Estimates, from a fitted model

# ML-estimated high-frequency permittivity of Bi₀.₅₉Y₀.₄₁VO₄: 5.1
Re: ML-estimated high-frequency permittivity of Al0.64In0.13Ga0.23N0.17P0.83
It's 7.6.